# Values estimated by a neural network for possibly hypothetical materials

1. Ir3Mn2O8 (P63mc, hexagonal): ML-r2SCAN+U and HSE06 optical permittivity ε_opt 6.45
2. AgGe2Cl5 (C2/m, monoclinic): ML-DFT-r2SCAN r2SCAN electronic dielectric constant 4.30
3. BeMg2S3 (Imm2, orthorhombic): ML-DFT-HSE06 optical permittivity ε_opt 4.09
4. Na6Cd3SiSn2Te12 (Pc, monoclinic): ML-HSEsol optical permittivity ε_opt 5.93
5. Na2ZrSe3 (C2/m): ML-r2SCAN and r2SCAN+rVV10 optical permittivity ε_opt 6.54
6. NaNdPdO3 (C2/m): ML-DFT-r2SCAN optical permittivity ε_opt 5.33
7. Cs2K2TiMoF14 (C2/c): ML-DFT-HSE06 optical permittivity ε_opt 2.16
8. TiPb2O6 (Pbcn, orthorhombic): ML-DFT-r2SCAN optical permittivity ε_opt 6.70
9. W4GaIn7O24 (P2/m, monoclinic): ML-DFT-r2SCAN r2SCAN electronic dielectric constant 5.00
10. BaCuS2O6 (C2/c, monoclinic): ML-r2SCAN and HSE06 optical permittivity ε_opt 2.89
11. BiY3Li4S8 (R-3m, rhombohedral): ML-DFT-r2SCAN r2SCAN electronic dielectric constant 6.01
12. Cu4CeSr7F32 (P-1, triclinic): ML-DFT-HSE06 optical permittivity ε_opt 3.16